Estimated by a model fitted to DFT

{"compound": "cubic TiPtGe(110) on top of tetragonal Cu2CdGeSe4(103)", "method": "estimated r2SCAN+rVV10", "interface separation energy [J m-2]": 1.79}
{"compound": "chalcopyrite CuBS2(110) on top of cubic BaS(100)", "method": "estimated r2SCAN+rVV10", "interface separation energy [J m-2]": 0.54}
{"compound": "Pm-3m NbIr3(111) on Cmcm YGe3(010)", "method": "estimated r2SCAN+rVV10", "interface separation energy [J m-2]": 3.99}
{"compound": "orthorhombic CuTe(001) on top of L10 NbIr(101)", "method": "estimated r2SCAN+rVV10", "interface separation energy [J m-2]": 1.44}
{"compound": "P-6m2 NbN(10-10) on R-3m AgScO2(01-12)", "method": "estimated r2SCAN+rVV10", "remark": "this method failed a lab check: work of separation", "interface separation energy [J m-2]": 1.05}
{"compound": "β′-NbRu(101) on top of hexagonal AlN(11-20)", "method": "estimated r2SCAN+rVV10", "remark": "this method failed a lab check: work of separation", "interface separation energy [J m-2]": 2.92}
{"compound": "Cu3Au(111) in contact with Mg-terminated MgB2(0001)", "method": "estimated r2SCAN+rVV10", "remark": "this method has passed no lab check, and failed one on pairs that react", "work of interfacial separation per unit area [J m-2]": 2.75}
{"compound": "Pnma CoB(110) on R-3m Sr2NBr(10-14)", "method": "estimated r2SCAN+rVV10", "remark": "this method failed a lab check: work of separation", "interface separation energy [J m-2]": 1.82}
{"compound": "Fm-3m TaN(100) on Pm-3m LaPd3(100)", "method": "estimated r2SCAN+rVV10", "interface separation energy [J m-2]": 2.67}
{"compound": "hexagonal Ti(0001) on top of rhombohedral RbHoSe2(10-14)", "method": "estimated r2SCAN+rVV10", "remark": "this method failed a lab check: work of separation", "interface separation energy [J m-2]": 1.41}
{"compound": "fcc Ni(111) on top of tetragonal HfH2(101)", "method": "estimated r2SCAN+rVV10", "interface separation energy [J m-2]": 3.57}
{"compound": "bcc W(110) on top of rhombohedral Sr2NBr(0001)", "method": "estimated r2SCAN+rVV10", "remark": "this method failed a lab check: work of separation", "interface separation energy [J m-2]": 0.51}
{"compound": "P42/mnm MgF2(100) on Cmc21 Zn2PN3(100)", "method": "estimated r2SCAN+rVV10", "interface separation energy [J m-2]": 0.37}
{"compound": "Fm-3m Ag(111) on Fd-3m MgSc2S4(100)", "method": "estimated r2SCAN+rVV10", "remark": "this method failed a lab check: work of separation", "interface separation energy [J m-2]": 0.77}
{"compound": "monoclinic CuNbO3(110) on top of pyrite-type RuTe2(100)", "method": "estimated r2SCAN+rVV10", "interface separation energy [J m-2]": 0.93}
{"compound": "Rh(111) in contact with C54-structured TiSi2(111)", "method": "estimated r2SCAN+rVV10", "remark": "this method has passed no lab check, and failed one on pairs that react", "work of interfacial separation per unit area [J m-2]": 4.55}
{"compound": "cubic Nb3Ge(110) on top of cubic CdTe(110)", "method": "estimated r2SCAN+rVV10", "remark": "this method failed a lab check: work of separation", "interface separation energy [J m-2]": 1.94}
{"compound": "cubic VH2(111) on top of bcc W(111)", "method": "estimated r2SCAN+rVV10", "interface separation energy [J m-2]": 3.64}
{"compound": "cubic SrSe(100) on top of cubic BAs(110)", "method": "estimated r2SCAN+rVV10", "interface separation energy [J m-2]": 0.35}
{"compound": "fergusonite NdNbO4(22-1) on top of β-ZrMo2O8(20-1)", "method": "estimated r2SCAN+rVV10", "interface separation energy [J m-2]": 1.62}
{"compound": "cubic MgPd(111) on top of orthorhombic Sn2S3(001)", "method": "estimated r2SCAN+rVV10", "remark": "this method failed a lab check: work of separation", "interface separation energy [J m-2]": 1.45}
{"compound": "Cmcm HfTe5(010) on P4/mmm TiAl(001)", "method": "estimated r2SCAN+rVV10", "interface separation energy [J m-2]": 2.37}
{"compound": "cubic ThN(111) on top of cubic InAs(100)", "method": "estimated r2SCAN+rVV10", "remark": "this method failed a lab check: work of separation", "interface separation energy [J m-2]": 2.11}
{"compound": "orthorhombic YGe3(010) on top of orthorhombic YCuS2(101)", "method": "estimated r2SCAN+rVV10", "remark": "this method failed a lab check: work of separation", "interface separation energy [J m-2]": 1.7}